# Output of a DFT surrogate for known or invented materials

Task: estimate the ML-DFT-PBEsol result for the (100) surface plane of Ba6SrSb3Cs8 (space group P-4, #81).
Answer: surface energy per unit area 0.16 J m-2